Estimated by a model fitted to DFT

ML-predicted r2SCAN+rVV10 predicts that P4/mmm NbIr(101) on P3121 GeO2(10-10) (remark: this method failed a lab check: work of separation) has a work of separation W_sep of 3.8 J m⁻².